Machine-learning estimates, not calculations

barium bismuthate (010) [C2/m]/hafnium oxide (100) [P42/nmc] by ML-predicted r2SCAN+rVV10 => ideal work of separation 2.01 J m⁻²
hafnium carbide (100) [Fm-3m]/Ti6Ge5(110) [Ibam] by ML-predicted r2SCAN+rVV10 => ideal work of separation 2.4 J m⁻²